Estimates from a network trained on simulations for possibly hypothetical materials (not first-principles results).

We ran ML-r2SCAN+rVV10 on the Hf(SCN)F (010) surface in #62 (from the bulk band edges) and found that its VBM depth below vacuum is 6.5 eV. We ran ML-hybrid DFT (HSE06) on the (001) surface of Li2La2Sn3O10 in I4/mmm (from the bulk band edges) and found that its VBM depth below vacuum is 6.7 eV. When the Hg$_2$N$_3$Br (100) surface in #15 (from the bulk band edges) is calculated with ML-hybrid DFT (HSE06), the VBM depth below vacuum is 6.6 eV. When the MgZn$_3$Se$_4$ (100) surface in #215 (from the bulk band edges) is calculated with ML-r2SCAN+rVV10, the VBM depth below vacuum is 5.8 eV. We ran ML-DFT (r2SCAN) on the MgZn$_2$TeO$_6$ (20$\bar{1}$) surface in #15 (from the bulk band edges) and found that its VBM depth below vacuum is 7.1 eV. We ran ML-DFT (r2SCAN) on the Ca$_2$AlZn$_3$BS$_8$ (001) surface in #62 (from the bulk band edges) and found that its VBM depth below vacuum is 6.5 eV. We ran ML-hybrid DFT (HSE06) on the (111) surface of CaLa2O4 in Fd-3m (from the bulk band edges) and found that its VBM depth below vacuum is 3.9 eV. When the (100) surface of Sm2Sn2O7 in P21/c (from the bulk band edges) is calculated with ML-DFT (r2SCAN) (remark: 4f levels left out), the VBM depth below vacuum is 6.2 eV. When the (001) surface of BaLaCuSe3 in Pnma (from the bulk band edges) is calculated with ML-DFT (r2SCAN), the VBM depth below vacuum is 2.8 eV. We ran ML-hybrid DFT (HSE06) on the (100) surface of Ca5Sn2Sb6 in Pbam (from the bulk band edges) and found that its VBM depth below vacuum is 3.3 eV. We ran ML-DFT (r2SCAN) on the Fe$_2$O$_3$ (0001) surface in #167 (from the bulk band edges) and found that its VBM depth below vacuum is 5.3 eV. When the RbF·2H$_2$O (110) surface in #26 (from the bulk band edges) is calculated with ML-r2SCAN+rVV10, the VBM depth below vacuum is 6.6 eV. We ran ML-r2SCAN+rVV10 on the (331) surface of BaGe2Se5 in Fd-3m (from the bulk band edges) and found that its VBM depth below vacuum is 5.7 eV. We ran ML-hybrid DFT (HSE06) on the Sc$_2$Si$_4$O$_{11}$ (001) surface in #51 (from the bulk band edges) and found that its VBM depth below vacuum is 8.9 eV. When the (001) surface of LuInO3 in Pnma (from the bulk band edges) is calculated with ML-DFT (r2SCAN), the VBM depth below vacuum is 5.8 eV. When the SrSn$_4$Se$_6$ (111) surface in #1 (from the bulk band edges) is calculated with ML-DFT (r2SCAN), the VBM depth below vacuum is 4.8 eV. When the BaAlF$_5$ (101) surface in #4 (from the bulk band edges) is calculated with ML-hybrid DFT (HSE06), the VBM depth below vacuum is 10.2 eV. We ran ML-DFT (r2SCAN) on the Nd$_4$N$_2$Se$_3$ (31$\bar{2}$) surface in #12 (from the bulk band edges) (remark: 4f levels left out) and found that its VBM depth below vacuum is 4.5 eV. When the (11-22) surface of CaSiTeO6 in P312 (from the bulk band edges) is calculated with ML-hybrid DFT (HSE06), the VBM depth below vacuum is 8.7 eV. When the CdZnSi$_2$As$_4$ (100) surface in #82 (from the bulk band edges) is calculated with ML-r2SCAN+rVV10, the VBM depth below vacuum is 5.2 eV. We ran ML-DFT (r2SCAN) on the Ca$_2$ZrSe$_4$ (100) surface in #55 (from the bulk band edges) and found that its VBM depth below vacuum is 5.5 eV. When the RuTeS (116) surface in #119 (from the bulk band edges) is calculated with ML-hybrid DFT (HSE06), the VBM depth below vacuum is 5.5 eV. When the CoAlOF$_4$ (010) surface in #57 (from the bulk band edges) is calculated with ML-hybrid DFT (HSE06), the VBM depth below vacuum is 10.3 eV. When the CuMnTeO$_6$ (001) surface in #5 (from the bulk band edges) is calculated with ML-DFT (r2SCAN), the VBM depth below vacuum is 6.5 eV. We ran ML-DFT (r2SCAN) on the Ag$_2$FeSiSe$_4$ (110) surface in #31 (from the bulk band edges) and found that its VBM depth below vacuum is 5.3 eV. When the (102) surface of Zn4Te2OS in I-42m (from the bulk band edges) is calculated with ML-r2SCAN+rVV10, the VBM depth below vacuum is 5.4 eV. When a (010)-oriented surface of BaBiO(PO$_4$) in #2 (from the bulk band edges) is calculated with ML-DFT (r2SCAN), the VBM depth below vacuum is 6.6 eV. When the RbB$_3$O$_5$ (010) surface in #19 (from the bulk band edges) is calculated with ML-DFT (r2SCAN), the VBM depth below vacuum is 7.1 eV. We ran ML-DFT (r2SCAN) on the C$_{10}$H$_9$BrN$_2$O$_3$ (001) surface in #2 (from the bulk band edges) and found that its VBM depth below vacuum is 5.6 eV. We ran ML-hybrid DFT (HSE06) on the Cs$_2$WO$_4$ (10$\bar{3}$) surface in #5 (from the bulk band edges) and found that its VBM depth below vacuum is 7.0 eV. We ran ML-hybrid DFT (HSE06) on monoclinic Sr2CdWO6 (010) (from the bulk band edges) and found that its VBM depth below vacuum is 7.3 eV. When the Na$_3$Ni$_2$RuO$_6$ (011) surface in #70 (from the bulk band edges) is calculated with ML-r2SCAN+U, the VBM depth below vacuum is 4.0 eV.